Estimates, from a fitted model

Columns: ML-estimated highest optical phonon frequency [THz]; ML-estimated formation energy [eV per atom]; ML-estimated polycrystalline bulk modulus [gigapascals]; ML-estimated Debye θ [K]
Na3Bi2F9 12.9 -2.66 48 300
InGa6O12 23.4 -2.15 170 510
VSnH2C2O5F 80.4 -1.46 26 290
Zr0.8Hf0.2Br3.23 8.24 -1.62 16 150
TaScO4 25.4 -3.52 200 510
Rb3ErSi2O7 29.8 -3.00 70 360
Sb2Ni4O9 21.8 -1.48 190 520
Fe3Zn3N 17.1 -0.15 150 380
Cs2La2Ti3O10 25.9 -3.29 90 390
MoFeBiPbO6 (P4mm, #99) 23.8 -1.58 64 270
TiH4N2S 85.2 -0.57 21 350
CsAg3(IrO3)2 20.3 -0.73 80 200
Ba10Ho2Cu6O19 16.8 -2.41 100 340
Sr5CaO6 11.6 -3.11 100 440
PbS2N4Cl4 42.8 -0.05 17 170
K2LiAl0.98Cr0.02F6 17.5 -3.50 55 470